Estimates only: a machine-learned model predicted what each named method would give, and no value below is a calculation or measurement. Some random noise has been added.

The pair binding strength (energy by which the neutral pair lies below its separate neutral constituents) that ML-predicted HSE06 assigns to a single Ru atom replacing Si adjacent to Ca at a site normally held by Si in SiGe, ordered as zinc blende (the real alloy is random) is about 0.38 eV.
For P on a host lattice site at the boundary between Ge(001) and a film of SrSi (remark: an idealized interface), ML-predicted r2SCAN gives the interface segregation energy as -1.6 eV.
Here the relaxed work of adhesion for an interface holding C at a dose of 1.2e15 cm^-2 between CuAu(101) and WO2(100) (tugarinovite structure) (remark: this method has passed no lab check, and failed one on pairs that react) is given by ML-predicted r2SCAN+rVV10 as about 1.0 J/m².
If ML-predicted r2SCAN is used for In substituting for Si at the interface that Si(001) forms with Ga (remark: an idealized interface), the resulting segregation energy (minimum dopant energy over interface sites minus its energy within the semiconductor) is -1.3 eV.
ML-predicted HSE06 | one Mo atom in an interstitial position added to the SnV complex in Ge (Fd-3m) | neutral-interstitial binding energy | 2.0 eV
Question: For one Ge atom in place of a host W atom in the first coordination shell of Ta at an interstitial site in bulk 2H-WS2, what is the binding energy (separated minus paired, all defects neutral) in ML-predicted HSE06? Answer: 2.1 eV.
The table lists the ML-predicted HSE06 binding energy (energy released when two neutral defects form a neutral pair) for bulk 2H-MoS2 containing a single S interstitial and Te on the S sublattice as nearest neighbours as -0.16 eV.
The predicted bulk-to-interface segregation energy for Mo at an interstitial site at the Si(111) face beneath a layer of V3Sn (remark: an idealized interface), using ML-predicted r2SCAN, is -2.4 eV.
For Ir(111) deposited over a sheet density of 5.1e14 N atoms per cm² on corundum-type In2O3(0001) (remark: this method failed a lab check: a work of adhesion's change between two substrates), we find the ML-predicted r2SCAN+rVV10 relaxed interfacial work of separation to be about 0.9 J/m2.
ML-predicted HSE06 | the nearest-neighbour configuration of Ag at an interstitial site and interstitial Cu in SiGe, ordered as zinc blende (the real alloy is random) | binding energy (energy released when two neutral defects form a neutral pair) | 0.3 eV
